Estimated by a model fitted to DFT

surrogate HSE06 run on beta-Si3N4, Ag substitutional on Si next to an interstitial vanadium atom finished: binding energy of the complex (neutral pair from neutral constituents, positive if bound) = 6.41 eV